# Properties predicted by machine learning for possibly hypothetical materials (not first-principles results)

With ML-HSE, we obtain for Zn₂MnTe₃ [P3m1] a predicted band gap of 2.44 eV.